# ML estimates for real and hypothetical materials (not first-principles results)

* crystalline Zr3NbC4 electrode on alumina, interfacial oxygen 4.5 nm⁻²: ML-r²SCAN (remark: a learned potential made the glass) unrelaxed work of separation 2.67 J/m²